# Estimates from a network trained on simulations

cubic CaS(100)/hexagonal InN(10$\bar{1}$0) stack by ML-r2SCAN+rVV10 (remark: this method failed a lab check) → work of separation 0.9 J/m²
CoNiAlO$_{4}$ (space group P4$_{1}$22) by ML-r2SCAN+U → mean electron effective mass 2.5 electron masses
Mg$_{3}$BeTe$_{4}$ (space group P$\bar{4}$m2), beryllium vacancy defect (Vac$_\text{Be}$), defect formation energy minimized over growth conditions by ML-r2SCAN+rVV10 with HSE06 band edges (remark: further charges may be stable) → formation energy with Fermi level in mid gap 0.7 eV
YScO$_{2}$Se (space group P2$_{1}$/m), cadmium at the yttrium position (Cd$_\text{Y}$) by ML-DD-RSH-CAM (remark: further charges may be stable) → transition level above valence band (0/-1) 0.6 eV